Values estimated by a neural network for possibly hypothetical materials (not first-principles results).

interface of La0.5Y0.5ScO3 with BaZr0.5Ti0.5O3, pseudomorphic on NaTaO3(001)
functional: an ML model of a dielectric-dependent hybrid + SOC
remark: this method failed a lab check
electron barrier from the first layer into the second: -2.42 eV

RuO2(110) (P42/mnm) on a Cu2HgGeS4(110) (I-42m) substrate
functional: ML-r²SCAN+rVV10 with HSE06 band edges
remark: this method failed a lab check
electron barrier: 0.44 eV

TmBi3S4(100) surface (Pm-3n, no. 223)
functional: ML-r2SCAN
work function: 4.14 eV

amorphous Si66B14Zn12Al8 oxide
functional: ML-r2SCAN
remark: a learned potential made the glass
static dielectric constant: 4.59

In0.875Ga0.125As/InP0.625Sb0.375 on GaSb(110)
functional: ML-HSE06 + SOC
remark: this method failed a lab check
electron barrier from the first layer into the second: 0.48 eV

Ba6Sb12Ir6N5 (C222, no. 21)
functional: ML-PBEsol
bulk modulus: 85 GPa

a-SiMgOx (Si:Mg = 93:7)
functional: ML-HSE06
remark: a learned potential made the glass
predicted gap with tail states: 6.00 eV

a-SiGeAlOx (Si:Ge:Al = 60:21:19)
functional: ML-r²SCAN with HSE06's shift
remark: a learned potential made the glass; this method failed a lab check
predicted Tauc gap: 5.65 eV

WP2/O-terminated diamond(110)
functional: ML-r²SCAN with HSE06 band edges
remark: this method failed a lab check
electron barrier: 3.13 eV

SnSe2 monolayer/NbS2
functional: ML-r²SCAN+rVV10 with HSE06 band edges
remark: this method failed a lab check
electron barrier: 0.98 eV

Sr3SiO5 (P63mc)
functional: ML-r²SCAN, quasi-harmonic to first order
mean linear thermal expansion at 300 K by r2SCAN: 10.3 10⁻⁶/K

MgZnSe2 (Pmn21, no. 31), Mg self-interstitial (Mg_{i})
functional: ML-r²SCAN+rVV10 with HSE06 band edges
remark: further charges may be stable
transition level above valence band (+1/0): 2.73 eV